# Machine-learning estimates for materials that may not exist (not calculations)

When CuPd (110) bonded to tetragonal zirconia-structured HfO2 (101) is calculated with ML-r2SCAN+rVV10 with HSE06 band edges, the Schottky barrier to the conduction band is 2.7 eV.
We ran ML-r2SCAN+rVV10 with HSE06 band edges on Ru (0001) bonded to CaF2 (111) and found that its Schottky barrier to the conduction band is 3.8 eV.